Predictions of a model fitted to DFT for real and hypothetical materials (not first-principles results)

When the Nb3Rh/Si(110) contact, with H segregation is calculated with ML-r²SCAN, the interface energy is 0.00 J/m².
We ran ML-r2SCAN with HSE06's shift on amorphous As28Si72 (remark: a learned potential made the glass; this method failed a lab check) and found that its predicted Tauc gap is 1.35 eV.
When FeY2Pt intermetallic (#123) is calculated with ML-r²SCAN, the energy of formation is -0.53 eV per atom.
We ran ML-r2SCAN+rVV10 on the (100) face of Cu2S (copper sulfide) (#14) and found that its ionization potential is 4.75 eV.
When amorphous Hf2Dy2O7/GaN is calculated with ML-r2SCAN with hybrid band edges (remark: a learned potential made the glass; this method failed a lab check; 4f levels left out), the electron barrier is 1.68 eV.
When NiSb2 on 3C-SiC(001) is calculated with ML-r2SCAN with HSE06 band edges (remark: this method failed a lab check), the electron barrier is 0.63 eV.
We ran ML-r²SCAN on Zr5Fe4Cu intermetallic (#123) and found that its plasma frequency is 3.46 eV.
When a neutral O vacancy in Cs2Li14Mg8ZrGe7O32 (P3m1) (O-rich) is calculated with ML-HSE, the defect formation energy is 3.79 eV.